Machine-learning estimates, not calculations

| Formula | Method | Remark | Work per unit area to separate the interface into two free surfaces [J/m^2] |
|---|---|---|---|
| cubic RbCl(100) deposited on trigonal SnS2(0001) | ML-r2SCAN+rVV10 | - | 0.22 |
| cubic SrTl(110) deposited on tetragonal CdGeAs2(110) | ML-r2SCAN+rVV10 | this method failed a lab check: work of separation | 1.4 |